Values estimated by a neural network for possibly hypothetical materials (not calculations)

MgTiAs₂O₈ [Cmm2] by ML-DFT (r2SCAN) -> ε$_∞$ (r2SCAN) 4.74
PbRb$_2$F$_6$ [P$\bar{3}$m1, trigonal] by ML-hybrid DFT (HSE06) -> ion-clamped dielectric constant 2.19
TaLiSiO$_5$ [R3, rhombohedral] by ML-DFT (r2SCAN) -> ion-clamped dielectric constant 3.57
CoLi$_2$O$_2$ [Ibca, orthorhombic] by ML-r²SCAN+U and HSE06 -> ion-clamped dielectric constant 3.36
BiSbTe$_4$ [P$\bar{1}$, triclinic] by ML-DFT (r2SCAN) -> ε$_∞$ (r2SCAN) 22.0
BiGaP2S8 [P222] by ML-r²SCAN and r²SCAN+rVV10 -> ion-clamped dielectric constant 5.46
MgAl2TeO3 [P1] by ML-r²SCAN and r²SCAN+rVV10 -> ion-clamped dielectric constant 3.94
Mg2(SO4)S [Imma] by ML-hybrid DFT (HSE06) -> ion-clamped dielectric constant 2.95
Ca$_3$CrB$_3$O$_9$ [R$\bar{3}$, rhombohedral] by ML-r²SCAN+U and HSE06 -> ion-clamped dielectric constant 3.15
RhDySr$_3$O$_6$ [R$\bar{3}$c, rhombohedral] by ML-DFT (r2SCAN) -> ion-clamped dielectric constant 4.43
Sn$_2$TeSe$_4$ [P222$_1$, orthorhombic] by ML-DFT (r2SCAN) -> ε$_∞$ (r2SCAN) 11.5
Bi$_2$DyO$_4$Cl [P4/mmm, tetragonal] by ML-hybrid DFT (HSE06) -> ion-clamped dielectric constant 4.87
CsLuZnS3 [Cmcm] by ML-DFT (r2SCAN) -> ε$_∞$ (r2SCAN) 4.51
Cd$_2$U$_3$Mg$_3$Na$_6$Te$_2$Se$_{12}$ [C2, monoclinic] by ML-r²SCAN and r²SCAN+rVV10 -> ion-clamped dielectric constant 6.19
NiHf$_4$S$_{12}$ [Cm, monoclinic] by ML-r²SCAN and r²SCAN+rVV10 -> ion-clamped dielectric constant 8.7
PdP$_2$O$_6$ [P$\bar{3}$1m, trigonal] by ML-hybrid DFT (HSE06) -> ion-clamped dielectric constant 3.83
SnGe$_7$Te$_7$SeO$_{32}$ [Cm, monoclinic] by ML-r²SCANh -> ion-clamped dielectric constant 3.94
SmLu$_3$Y$_4$O$_{12}$ [C2/m, monoclinic] by ML-hybrid DFT (HSE06) -> ion-clamped dielectric constant 3.63
BeCa$_2$Se$_3$ [Imm2, orthorhombic] by ML-DFT (r2SCAN) -> ε$_∞$ (r2SCAN) 5.11
CrIn$_3$Mg$_2$Te$_8$ [R$\bar{3}$m, rhombohedral] by ML-r²SCAN and HSE06 -> ion-clamped dielectric constant 9.2
Au4TiTe4 [P-43m] by ML-DFT (r2SCAN) -> ε$_∞$ (r2SCAN) 13.1
NbCu$_3$Se$_2$S$_2$ [Cmm2, orthorhombic] by ML-DFT (r2SCAN) -> ion-clamped dielectric constant 6.52
Bi$_3$CuMg$_4$Rb$_3$CsF$_{24}$ [I$\bar{4}$, tetragonal] by ML-r²SCAN+U and HSE06 -> ion-clamped dielectric constant 2.48
MoUK$_4$Br$_{10}$Cl [P$\bar{1}$, triclinic] by ML-hybrid DFT (HSE06) -> ion-clamped dielectric constant 3.10